1. HfIr3–4H-SiC(000-1) interface: ML-DFT-r2SCAN interfacial energy σ 1.30 J/m²
2. amorphous Si77Sr23 oxide: ML-DFT-r2SCAN (remark: a learned potential made the glass) predicted E_g (with band tails) 4.33 eV
3. ordered Cd1.5Zn1.5B2O6 in R3, rhombohedral: ML-r2SCAN, over all directions electron band mass 0.43 m_0
4. Ca2Ge5Ir3 in Ibam, orthorhombic: ML-DFT-r2SCAN predicted band gap E_g 0.00 eV
5. magnesium silicon arsenide (MgSiAs2) in P-42c, tetragonal, Si(i), in the growth regime where the defect forms most readily: ML-r2SCAN with HSE06 band edges (remark: further charges may be stable) defect formation energy at mid-gap 3.01 eV
6. Mg2P2O7·2H2O in P2_1/c, monoclinic: ML-DFT-r2SCAN formation energy -2.20 eV per atom
7. Ag3AsRh3S14 in P2_1/c, monoclinic: ML-DFT-r2SCAN shear modulus G 30.5 GPa
8. Bi2GaHfO9V in Cm, monoclinic: ML-DFT-HSE06 predicted band gap E_g 3.21 eV
9. AgK2O4Sb(010) slab in Cmc2_1, orthorhombic: ML-DFT-r2SCAN ionisation energy 3.47 eV
10. amorphous lanthanum scandium oxide (La0.79Sc0.21O1.5): ML-r2SCAN+rVV10 (remark: a learned potential made the glass) dens. 5.86 g cm⁻³
11. MgMoO11Sb4 in Pbcm, orthorhombic: ML-DFT-r2SCAN bulk modulus K 75 GPa
12. B3Bi4Li6NdO15 in C2, monoclinic: ML-HSE06 with spin–orbit coupling effective hole mass 2.22 m_0
13. amorphous Ge–Sb–Te–S (11 at.% Ge, 11 at.% Sb, 7 at.% Te and 71 at.% S): ML-r2SCAN+D3 (remark: a learned potential made the glass) energy of formation (E_form) -0.09 eV per atom
14. HgZr4(21-31) slab in P6/mmm, hexagonal: ML-DFT-r2SCAN work function 3.72 eV
15. ordered Hf0.8Zr0.2C in I4/m, tetragonal: ML-DFT-r2SCAN bulk modulus K 244 GPa
16. Cl6Cs3Mn in I4/mmm, tetragonal: ML-r2SCAN+U+rVV10 effective hole mass 2.92 m_0